Learned estimates of DFT results for materials that may not exist

compound & space group & system & theory & remark & result \\
\hline
CsCrAs2O7 & P21/c & (110) surface, from the bulk band edges & ML-HSE & - & VBM depth below vacuum 7.1 eV \\
interface between Pb(111) and NaF(110) & - & - & ML-r²SCAN+rVV10 & this method failed a lab check & interfacial work of separation 0.3 J/m² \\
ScPd$_{5}$Ga$_{2}$ & I4/mmm & - & ML-r²SCAN & - & unscreened plasma frequency 3.9 eV \\
CdCoSe$_{2}$ & I$\bar{4}$2d & - & ML-r²SCAN+rVV10 & - & shear modulus G 18 GPa \\